Ca6 N2 S3 in R$\bar{3}$c, #167 / ML-DFT (r2SCAN) / electronic contribution to the dielectric constant: 5.05
Cd1 S2 Sn1 Te2 Tl2 in C2/m, #12 / ML-r2SCAN and r2SCAN+rVV10 / electronic contribution to the dielectric constant: 9.8
Cs1 Cu1 F3 in Pm$\bar{3}$m, #221 / ML-hybrid DFT (HSE06) / electronic contribution to the dielectric constant: 2.70
NaCu(IO3)3 in P-1 / ML-r2SCAN and HSE06 / electronic contribution to the dielectric constant: 3.53
Ba1 Cr2 O10 P2 Sc1 in P2/c, #13 / ML-hybrid DFT (HSE06) / electronic contribution to the dielectric constant: 3.28
Ba2 Na3 Nb2 O9 Ta1 in P$\bar{1}$, #2 / ML-PBE0 / electronic contribution to the dielectric constant: 5.64
Cl7 Er1 Mo2 O2 in Pmmn, #59 / ML-hybrid DFT (HSE06) / electronic contribution to the dielectric constant: 3.48
lithium borocarbide in P6$_3$/mmc, #194 / ML-DFT (r2SCAN) / electronic contribution to the dielectric constant: 10.3
Ba2 Hf1 N5 Re1 in Pnma, #62 / ML-DFT (r2SCAN) / electronic contribution to the dielectric constant: 6.66
Al2GeO5 in C2/c / ML-HSE06, on the structure from r2SCAN+U / electronic contribution to the dielectric constant: 3.23
Ca2 Mg1 S3 in Imm2, #44 / ML-hybrid DFT (HSE06) / electronic contribution to the dielectric constant: 4.26
Ag1 O2 Y1 in R$\bar{3}$m, #166 / ML-r2SCANh / electronic contribution to the dielectric constant: 4.23
Cl4 Sc1 Te1 Y1 in I$\bar{4}$, #82 / ML-DFT (r2SCAN) / high-frequency dielectric constant ε$_∞$ (r2SCAN): 4.44
Li1 P2 S6 Y1 in P$\bar{1}$, #2 / ML-hybrid DFT (HSE06) / electronic contribution to the dielectric constant: 5.02
B1 Ga1 Se3 in Cc, #9 / ML-HSEsol / electronic contribution to the dielectric constant: 6.79
dicalcium hexaborate in P2$_1$/c, #14 / ML-DFT (r2SCAN) / electronic contribution to the dielectric constant: 2.75
Ag26 Cs2 Ga14 S7 Te28 in C2, #5 / ML-DFT (r2SCAN) / high-frequency dielectric constant ε$_∞$ (r2SCAN): 9.1
ZnRh2Se4 in Fd-3m / ML-DFT (r2SCAN) / electronic contribution to the dielectric constant: 14.3
Ag2 P1 S4 Sb1 in Cm, #8 / ML-DFT (r2SCAN) / electronic contribution to the dielectric constant: 8.3
Mg3 S2 Se1 in Cc, #9 / ML-hybrid DFT (HSE06) / electronic contribution to the dielectric constant: 3.91
Li3 Mg1 Nb1 O5 in P$\bar{1}$, #2 / ML-DFT (r2SCAN) / electronic contribution to the dielectric constant: 3.71
Ag1 Al5 O8 in F$\bar{4}$3m, #216 / ML-DFT (r2SCAN) / high-frequency dielectric constant ε$_∞$ (r2SCAN): 3.32
Mn1 O8 Se2 Sr1 in R$\bar{3}$, #148 / ML-hybrid DFT (HSE06) / electronic contribution to the dielectric constant: 3.07
Bi1 In1 Pa4 S10 Se3 in P$\bar{1}$, #2 / ML-r2SCAN and r2SCAN+rVV10 / electronic contribution to the dielectric constant: 9.4